Approximate values from a learned model for materials that may not exist

Task: estimate the ML-r2SCAN+rVV10 result for Bi2Ni2S5 [P3, trigonal] (absolute temperature 300 K).
Answer: lattice thermal conductivity without isotope scattering 1.47 W/m·K

Task: estimate the ML-r2SCAN result for YAlN2 [P3_121, trigonal].
Answer: clamped-ion dielectric permittivity ε(∞) 5.52

Task: estimate the ML-r2SCAN+rVV10 result for Rb2ScTlI4 [P2/m, monoclinic].
Answer: valence-band hole effective mass 2.02 m_0

Q: What does ML-r2SCAN+rVV10 give for 1L SnSe contacted by Sb (0001)?
A: The unrelaxed work of separation W_sep is 0.37 J/m².

Task: estimate the ML-HSE06 + spin-orbit coupling result for the CdTe/Hg0.1875Cd0.8125Se0.25Te0.75 interface, (001) orientation, at the in-plane lattice constant of CdTe (remark: this method failed a lab check).
Answer: CBO (Hg0.1875Cd0.8125Se0.25Te0.75 − CdTe) -0.47 eV

Q: What does ML-HSE06 give for Sr2TeS4(110) [I4/m, tetragonal] (from the bulk band edges)?
A: The ionization potential (IP) is 4.71 eV.

Q: What does ML-r2SCAN+rVV10 give for 1L GeS contacted by NbN (100)?
A: The unrelaxed work of separation W_sep is 1.68 J/m².

Task: estimate the ML-r2SCAN+rVV10, from the Fermi surface result for ScSn2 [P6_222, hexagonal].
Answer: mean plasma frequency 4.37 eV

Task: estimate the ML-r2SCAN+rVV10 result for amorphous Sb34Ga8Se58 (remark: a learned potential made the glass).
Answer: ΔE_form -0.27 eV per atom

Task: estimate the ML-RPBE result for Y2Cr(001) [C2/m, monoclinic].
Answer: energy of chlorine adsorption with the revised Perdew–Burke–Ernzerhof (RPBE) functional -2.87 eV

Q: What does ML-r2SCAN give for Pd2AsTe(20-3) [P2_1/c, monoclinic]?
A: The surface energy is 0.44 J/m².

Q: What does ML-r2SCAN+rVV10 give for Tl2TeS4 [Pnna, orthorhombic]?
A: The formation energy per atom is -0.20 eV per atom.

Q: What does ML-r2SCAN give for amorphous tungsten-silicon-selenium (17 at.% W, 24 at.% Si and 59 at.% Se) (remark: a learned potential made the glass)?
A: The low-frequency dielectric constant is 8.2.

Q: What does ML-HSE06 give for amorphous silicon-antimony-tellurium-selenium (5 at.% Si, 18 at.% Sb, 20 at.% Te and 57 at.% Se) (remark: a learned potential made the glass)?
A: The estimated band gap (tail states excluded) is 1.53 eV.

Q: What does ML-r2SCAN with HSE06 band edges give for O vacancy in SrZnO2 [Pna21] (in the growth that favours it most) (remark: further charges may be stable)?
A: The formation energy for E_F in the middle of the band gap is 0.70 eV.

Q: What does ML-HSE06 on a learned potential's paths give for vacancy-mediated tellurium self-diffusion in Bi2Te3 [R-3m, rhombohedral] (ion charge: -2, path: the easiest)?
A: The migration energy is 1.14 eV.

Q: What does ML-r2SCAN give for Ba3Ga3Ge3P8Pt18 [R3m]?
A: The bulk modulus B_0 is 134 GPa.

Q: What does ML-HSE06 + spin-orbit coupling give for Ge0.9375Sn0.0625/Si0.71875Ge0.28125 on Ge(001) (remark: this method failed a lab check)?
A: The VBO (Ge0.9375Sn0.0625 − Si0.71875Ge0.28125) is 0.53 eV.

Task: estimate the ML-r2SCAN result for Nb6O(001) [C2/m, monoclinic].
Answer: surface energy 2.14 J/m²

Task: estimate the ML-r2SCAN result for La2Cu7Ga3 [P2/m, monoclinic].
Answer: ħω_p 4.66 eV

Q: What does ML-r2SCAN give for Li8ZnI2Br4O8 [Fdd2, orthorhombic]?
A: The electron band mass is 1.73 m_0.

Q: What does ML-r2SCAN+rVV10 give for CdS (11-20) [P6_3mc] deposited on NaInSe2 (10-11) [R-3m] (remark: this method failed a lab check)?
A: The work of separation per unit area is 0.41 J/m².

Task: estimate the ML-PBEsol result for SnGe7As4PdPt7Rh4 [P-62m, hexagonal].
Answer: modulus of elasticity in shear 57 GPa

Task: estimate the ML-r2SCAN+rVV10 with HSE06 band edges result for P-3m1 Ba3MgNb2O9(11-20) on P-4m2 InGaAs2(100) [zincblende (110)].
Answer: VBO (Ba3MgNb2O9 − InGaAs2) -3.44 eV

Q: What does ML-r2SCAN give for Mg2ScTaO6 [R3] (remark: without LO-TO splitting)?
A: The top zone-centre optical mode is 786 cm⁻¹.

Q: What does ML-r2SCAN+rVV10 with HSE06 band edges give for Pm-3m NiAl(111) on Pnma SrZrO3(001) (remark: this method failed a lab check)?
A: The Schottky barrier height for electrons is 1.24 eV.

Task: estimate the ML-r2SCAN with HSE06 band edges result for a barium vacancy in Ba2Be3Hg3Se8 [P2_1, monoclinic] (in the growth limit that most favours this defect) (remark: further charges may be stable).
Answer: formation energy for E_F in the middle of the band gap 0.55 eV

Q: What does ML-HSE06 give for N on O's site in BeAl2SiO6 [P-4m2] (remark: further charges may be stable)?
A: The (0/−) CTL above the VBM is 2.87 eV.

Q: What does ML-r2SCAN give for amorphous SiO2/HfO2 with an oxide layer of 75% Pb and 25% C (remark: a learned potential made the glass; this method failed a lab check; the HfO2 is largely crystalline)?
A: The shift in threshold voltage is -0.890 V.

Q: What does ML-r2SCAN with HSE06 band edges give for a nitrogen substitutional on oxygen in Y2O3 [Ia-3, cubic] (remark: further charges may be stable)?
A: The (0/−) CTL above the VBM is 2.42 eV.

Task: estimate the ML-r2SCAN result for a single tin impurity atom in Fe [Fm-3m, cubic].
Answer: heat of solution with respect to the pure elemental solute 0.82 eV

Task: estimate the ML-r2SCAN+rVV10 result for PdC10O2H8Cl4 [P-1, triclinic].
Answer: estimated bandgap 1.94 eV